Estimated by a model fitted to DFT

Crystal & Method & Remark & Work of separation [J/m²] \\
\hline
cubic GaN(110) with a Cu$_3$Au(100) overlayer & estimated r²SCAN+rVV10 & this method failed a lab check: work of separation & 2.1 \\
KSnAs(10$\bar{1}$0) with a SrS(100) overlayer & estimated r²SCAN+rVV10 & - & 0.5 \\
Fm-3m Ir(111) on R-3m KLaO2(0001) & estimated r²SCAN+rVV10 & this method failed a lab check: work of separation & 0.7 \\
VFeSb(100) with a PrMg(100) overlayer & estimated r²SCAN+rVV10 & this method failed a lab check: work of separation & 2.8 \\
CoF$_2$(101) with a MoC(10$\bar{1}$0) overlayer & estimated r²SCAN+rVV10 & this method failed a lab check: work of separation & 1 \\
AlB$_2$(0001) with an Au(100) overlayer & estimated r²SCAN+rVV10 & - & 3.3 \\
SiC(110) [F$\bar{4}$3m] with a NdSe(100) overlayer & estimated r²SCAN+rVV10 & this method failed a lab check: work of separation & 1.9 \\
Nb$_2$AlC(0001) with a Cu$_3$Sn(100) overlayer & estimated r²SCAN+rVV10 & - & 3.8 \\